Estimates, from a fitted model

ML-estimated linear thermal expansion coefficient [10⁻⁶/K]:
Fe1.85In0.15N0.636C0.204 = 14
C2/c FeIr2NaO6 = 8
Cl2I6K2Na2Pt = 39
strontium hydroxide iodide = 22
P63/mmc Ru0.8Fe0.2 = 7.9
BeC2O6Sr = 19
B3LiO6 = 20
InZr5 = 8
Ti0.7Ta0.3 = 8
GeTa3 = 6.5
thallium trichloride = 32
AsGa6 = 15
Eu0.85Sr0.15 = 30
Fm-3m FZn = 23
Br4ILi = 39
Fm-3m CoCu = 15
Al6Ca4O12Se = 4.8
Sr2NiWSe6 = 15
Ag5HoSi = 16
Mg4Pd = 20
Ge4Ni4Pr3 = 13
NH4H2VO4 = 22
As4MnO5Si5 = 5.5
Bi13Fe = 18